Values estimated by a neural network (not simulated directly)

- MgSn4As5 (space group P-31m): ML-r2SCAN+rVV10 predicted energy gap 0.00 eV
- rhombohedral Sc$_{3}$SiTe$_{2}$ (space group R3m): ML-r2SCAN+rVV10 predicted energy gap 0.00 eV
- orthorhombic Sr$_{2}$TmNbO$_{6}$ (space group Imm2): ML-r2SCAN+rVV10 (remark: 4f levels left out) predicted energy gap 3.50 eV
- orthorhombic LaNi$_{4}$Ga (space group Cmmm): ML-DFT-r2SCAN predicted energy gap 0.00 eV
- triclinic La$_{2}$Zn$_{7}$Sn (space group P1): ML-DFT-r2SCAN predicted energy gap 0.00 eV
- triclinic CaNi$_{2}$O$_{3}$ (space group P1): ML-r2SCANh predicted energy gap 3.11 eV
- tetragonal In$_{4}$Au (space group I4/m): ML-DFT-r2SCAN predicted energy gap 0.00 eV
- monoclinic K$_{5}$Rb$_{4}$Np$_{2}$FeSe$_{11}$ (space group P2/m): ML-r2SCAN+rVV10 predicted energy gap 0.40 eV
- HfAgSn2 (space group C2): ML-DFT-r2SCAN predicted energy gap 0.00 eV
- orthorhombic Ir$_{2}$HfSi (space group Cmcm): ML-r2SCAN+rVV10 predicted energy gap 0.00 eV
- tetragonal Ag$_{2}$CdBr$_{2}$F$_{2}$ (space group I4/mmm): ML-r2SCAN+rVV10 predicted energy gap 1.32 eV
- Co2NiAl (space group P212121): ML-DFT-PBEsol predicted energy gap 0.00 eV